ML-HSE06 gives ordered Cs0.75Li0.25Pb [#63] a high-frequency dielectric constant of 9.5.
ML-r2SCAN with HSE06's shift predicts that In0.25Ag0.21Te0.19Se0.35 glass (remark: a learned potential made the glass; this method failed a lab check) has a predicted Tauc gap energy ET of 0.82 eV.